Estimates from a network trained on simulations for real and hypothetical materials (not simulated directly)

When HfSiO4 covered by Al3W is calculated with ML-r2SCAN (remark: a learned potential made the glass), the work per unit area to separate the interface without relaxation is 1.1 J/m².